Output of a DFT surrogate for materials that may not exist

monoclinic Ce2NBr3 (#12); ML-r2SCAN+rVV10 shifted to the HSE06 gap; onset of direct absorption at 10 per μm: 2.34 eV